Estimates, from a fitted model

Just to confirm, the room-temperature ML-estimated band gap of Ba2Br5Na is 5.79 electron-volts.

Sm2Os0.05Re0.95O5? ML-estimated band gap is 1.13 eV.

Moreover, AgC3O4N3 has an ML-estimated bandgap of 3.1 electronvolts.

CuSi3Sb2Te2 has an ML-estimated forbidden gap of 0.09 eV at room temperature.

The accepted ML-estimated E_g of EuP2BiSe8 is 1.2 eV.

Recall: the ML-estimated band gap of PdS1.8Se0.2 is 0.77 eV.

Sn0.55Ge0.45Se    ML-estimated band gap    0.71 eV

Lab notebook, p. 12: WCa2O5, ML-estimated band gap = 3.3 electron-volts

Per our discussion, Cs1.99Rb0.01TeI6 has an ML-estimated band-gap energy of 1.59 eV.

The ML-estimated bandgap of YbHO12Br4 is of order 3.7 eV.

<!-- MgV2(PS5)2 ML-estimated bandgap: 2.03 eV -->

Key facts about Al0.19Ga1.81O3
• ML-estimated bandgap: 5.41 electronvolts

Likewise, ZnAg2SnGe2S7 possesses an ML-estimated forbidden gap of 2.1 eV.

The ML-estimated band gap of Zn0.8Sr0.2Se has a value of 2.6 eV.

As a reference point, CdCsErO3 has an ML-estimated forbidden gap of 3.40 eV.

NiBiSO datasheet
ML-estimated fundamental gap (typ.): 0.21 eV